{"formula": "La3Y2Ga35Sb40", "sg": "F-43m", "case": "H interstitial (H_i)", "xc": "an ML model of the study of a defect (r²SCAN+rVV10, against HSE06's band edges)", "remark": "further charges may be stable", "ΔHf of the defect at EF = E_VBM + Eg/2 in its most favorable growth limit [eV]": 1.4}
{"formula": "Sr2Mg3S5", "sg": "R3", "case": "Li on Sr's site, in the growth that favours it most", "xc": "ML-r²SCAN with HSE06 band edges", "remark": "further charges may be stable", "formation energy with the Fermi level at midgap [eV]": -0.1}
{"formula": "YGaN2", "sg": "R-3m", "case": "interstitial Fe", "xc": "an ML model of the study of a defect (r²SCAN, against HSE06's band edges)", "remark": "further charges may be stable", "ΔHf of the defect at EF = E_VBM + Eg/2 in its most favorable growth limit [eV]": 2.7}
{"formula": "GaAl3As4", "sg": "P-43m", "case": "interstitial H, in the growth that favours it most", "xc": "ML-r²SCAN with HSE06 band edges", "remark": "further charges may be stable", "formation energy with the Fermi level at midgap [eV]": 2.1}
{"formula": "MgBe2O3", "sg": "Cc", "case": "Al substituting for Be (Al_Be), growth conditions giving the lowest defect formation energy", "xc": "ML-r²SCAN+rVV10 with HSE06 band edges", "remark": "further charges may be stable", "formation energy with the Fermi level at midgap [eV]": -0.4}
{"formula": "chalcopyrite CdSiSb2", "case": "P substituting for Si (P_Si), growth conditions giving the lowest defect formation energy", "xc": "ML-r²SCAN+rVV10 with HSE06 band edges", "remark": "further charges may be stable", "formation energy with the Fermi level at midgap [eV]": 1.3}
{"formula": "RuSn", "sg": "P213", "case": "Sb substituting for Sn (Sb_Sn), growth conditions giving the lowest defect formation energy", "xc": "ML-r²SCAN with HSE06 band edges", "remark": "further charges may be stable", "formation energy with the Fermi level at midgap [eV]": 0.3}
{"formula": "PtP2O6", "sg": "Pmna", "case": "C substituting for O (C_O), growth conditions giving the lowest defect formation energy", "xc": "ML-r²SCAN with HSE06 band edges", "remark": "further charges may be stable", "formation energy with the Fermi level at midgap [eV]": 6.2}
{"formula": "ordered LiTa0.5Nb0.5O3", "sg": "R3", "case": "H interstitial (H_i), growth conditions giving the lowest defect formation energy", "xc": "ML-r²SCAN with HSE06 band edges", "remark": "further charges may be stable", "formation energy with the Fermi level at midgap [eV]": 0.0}
{"formula": "Sr2AlTaO6 (strontium aluminum tantalate)", "sg": "I4/m", "case": "Ta vacancy (V_Ta), growth conditions giving the lowest defect formation energy", "xc": "ML-r²SCAN with HSE06 band edges", "remark": "further charges may be stable", "formation energy with the Fermi level at midgap [eV]": 2.9}
{"formula": "Sr3As2 (tristrontium diarsenide)", "sg": "R-3c", "case": "H interstitial (H_i), growth conditions giving the lowest defect formation energy", "xc": "ML-r²SCAN with HSE06 band edges", "remark": "further charges may be stable", "formation energy with the Fermi level at midgap [eV]": 0.9}
{"formula": "AuGeP", "sg": "C2", "case": "Ge vacancy (V_Ge), growth conditions giving the lowest defect formation energy", "xc": "ML-r²SCAN with HSE06 band edges", "remark": "further charges may be stable", "formation energy with the Fermi level at midgap [eV]": 2.2}
{"formula": "Bi3SbTe6", "sg": "P21/m", "case": "B interstitial (B_i)", "xc": "an ML model of the study of a defect (r²SCAN+rVV10, against HSE06's band edges)", "remark": "further charges may be stable", "ΔHf of the defect at EF = E_VBM + Eg/2 in its most favorable growth limit [eV]": 1.8}
{"formula": "Rb5AuCl4", "sg": "I4/mmm", "case": "H interstitial (H_i)", "xc": "an ML model of the study of a defect (r²SCAN+rVV10, against HSE06's band edges)", "remark": "further charges may be stable", "ΔHf of the defect at EF = E_VBM + Eg/2 in its most favorable growth limit [eV]": 1.7}
{"formula": "SnF2", "sg": "Fm-3m", "case": "interstitial H", "xc": "an ML model of the study of a defect (r²SCAN, against HSE06's band edges)", "remark": "further charges may be stable", "ΔHf of the defect at EF = E_VBM + Eg/2 in its most favorable growth limit [eV]": 1.5}
{"formula": "beta-zinc(II) oxalate", "case": "N substituting for O (N_O), growth conditions giving the lowest defect formation energy", "xc": "ML-r²SCAN with HSE06 band edges", "remark": "further charges may be stable", "formation energy with the Fermi level at midgap [eV]": 2.5}